The (001) surface of La2Ni2In [Immm] was studied in ML-RPBE, where its adsorption energy of H by RPBE equals -0.33 eV.

Within an ML model of the study of adsorption in HSE06+D4 (starting from r²SCAN's structures), a (001) slab of monoclinic Cu3Fe2NaS8 [C2/c] is found to have an adsorption energy of H by HSE06+D4 of -0.45 eV.

A (211) slab of tetragonal AlLa10Sn5 [I422] was studied in ML-RPBE, where its adsorption energy of CO by RPBE equals -2.26 eV.

Within ML-RPBE, a (103) slab of tetragonal Ge4Ni15Si [P4/mmm] is found to have an adsorption energy of H by RPBE of -0.75 eV.

Within ML-RPBE, a (100) slab of tetragonal FeLiMgNiO4 [I-4m2] is found to have an adsorption energy of S by RPBE of 0.63 eV.

A (122) slab of orthorhombic Co6GeSc [Amm2] was studied in ML-r²SCAN, where its adsorption energy of COOH by r2SCAN equals -2.08 eV.

The (113) surface of SrMgSc4Pt8 [P4/mmm] was studied in an ML model of the study of adsorption in HSE06+D4 (starting from r²SCAN's structures), where its adsorption energy of O by HSE06+D4 equals -1.24 eV.

A (110) slab of tetragonal lithium indium telluride [I-42d] was studied in an ML model of the study of adsorption in HSE06+D4 (starting from r²SCAN+rVV10's structures), where its adsorption energy of CO by HSE06+D4 equals -0.41 eV.

Within ML-RPBE, the (101) surface of IrV3O9 [C2/c] is found to have an adsorption energy of S by RPBE of -0.23 eV.

Within ML-r²SCAN, a (111) slab of orthorhombic B3GeTa2 [Cmcm] is found to have an adsorption energy of F by r2SCAN of -1.48 eV.

A (100) slab of cubic Cd2Cr3RhS8 [P4_332] was studied in ML-RPBE, where its adsorption energy of OH by RPBE equals 0.05 eV.

Within ML-r²SCAN, a (01-1) slab of triclinic sodium metaphosphate [P-1] is found to have an adsorption energy of H by r2SCAN of 1.64 eV.

Within ML-RPBE, a (10-17) slab of rhombohedral BaBeSi3Y6 [R-3m] is found to have an adsorption energy of N by RPBE of -2.35 eV.

A (112) slab of tetragonal La2SnZn7 [P-4m2] was studied in ML-RPBE, where its adsorption energy of O by RPBE equals -1.26 eV.

A (110) slab of triclinic Al2Fe8Lu2Pt5W [P1] was studied in ML-r²SCAN, where its adsorption energy of NH3 by r2SCAN equals -1.19 eV.

A (100) slab of monoclinic Fe3Si2Zr [C2/m] was studied in ML-RPBE, where its adsorption energy of Cl by RPBE equals -1.95 eV.

Within ML-RPBE, a (010) slab of orthorhombic BrHfS [Pmmn] is found to have an adsorption energy of H by RPBE of 0.77 eV.

A (11-24) slab of hexagonal AlBZr [P-6m2] was studied in ML-BEEF-vdW, on RPBE's structures, where its adsorption energy of CO by BEEF-vdW equals -1.75 eV.

A (10-10) slab of trigonal AlSnTi3 [P-31m] was studied in ML-RPBE, where its adsorption energy of N by RPBE equals -2.38 eV.

A (011) slab of orthorhombic GePdSc [Imm2] was studied in ML-RPBE, where its adsorption energy of N by RPBE equals -0.56 eV.

A (010) slab of orthorhombic CoNTh2 [Cmcm] was studied in ML-r²SCAN, where its adsorption energy of H2O by r2SCAN equals -0.71 eV.

A (211) slab of cubic Al2GaV9 [Pm-3n] was studied in ML-RPBE, where its adsorption energy of H by RPBE equals -0.91 eV.

Within an ML model of the study of adsorption in HSE06+D4 (starting from r²SCAN's structures), a (11-20) slab of rhombohedral CuGePS [R3m] is found to have an adsorption energy of H by HSE06+D4 of -0.38 eV.

A (112) slab of tetragonal H2Ni2Ta [I4/mmm] was studied in ML-RPBE, where its adsorption energy of CO by RPBE equals -1.46 eV.